ML-HSE06 with spin–orbit coupling predicts that the In0.1875Ga0.8125As0.1875Sb0.8125/In0.125Ga0.875As0.3125Sb0.6875 heterojunction on In0.8125Ga0.1875As(001) (remark: this method failed a lab check) has a band offset CBM(second layer) − CBM(first layer) of -0.1 eV. ML-HSE06 gives a Si-on-Se antisite (SiSe) in Mg2SiSe4 (Pnma, No. 62) (remark: further charges may be stable) a (0/-1) thermodynamic transition level above the valence band edge of 2.0 eV. ML-r2SCAN with HSE06 band edges predicts that a C substitutional on N (CN) in BeGeN2 (Pna2_1, No. 33) (remark: further charges may be stable) has a (0/-1) thermodynamic transition level above the valence band edge of 1.6 eV. ML-r2SCAN+U gives Ca4Mg3Cu3Si3O19 (C2/c, No. 15) an effective mass of holes of 9 mₑ.